Wherever a method is named below, the value is a machine-learned estimate of what it would give, not a calculation or measurement. Some random noise has been added.

The value we adopt for the ML-estimated HSE06 binding energy (energy released when two neutral defects form a neutral pair) of an extra Mn atom between lattice sites next to an extra Ta atom between lattice sites in germanium is about 1.9 eV.
We consider Cu(111) bonded to N-ended tungsten carbide-type TaN(10-12) with 1.2e15 C atoms per square centimetre in between (remark: not checked against measurements), for which the ML-estimated r2SCAN work of separation (relaxed, with the impurity staying on whichever surface gives the lower energy) is 1.8 J/m².
Note on interstitial F next to Pt substituting for B in BAs: defect-pair binding energy (all species neutral, positive for attraction) with ML-estimated HSE06 is about 0.8 eV.
Question: For TiO2-ended cubic perovskite-type BaTiO3(001) covered first with H at 4.2 atoms per nm² and then with Nb(110) (remark: not checked against measurements), what is the separation energy per unit area (after relaxation, impurity kept on the side that minimizes the energy) in ML-estimated r2SCAN? Answer: 2.22 J/m2.
With the ML-estimated HSE06 functional, the binding energy (energy released when two neutral defects form a neutral pair) for Bi substituting for Se with the Li_i defect as its nearest neighbour in bulk 2H-WSe2 works out to about 1.2 eV.
According to ML-estimated r2SCAN, the dopant segregation energy for an interface between amorphous Si0.7Ge0.3O2 and Si(001) containing a single W interstitial (remark: an idealized interface; a learned potential made the glass) equals -1.5 eV.
Based on ML-estimated r2SCAN+rVV10, the relaxed film-substrate work of separation for Sb(0001) bonded to C-ended W2C(110) (ζ-Fe2N structure) with 7.5e14 atoms/cm² of C in between (remark: this method has passed no lab check, and failed one on pairs that react) is estimated at 0.6 J/m2.
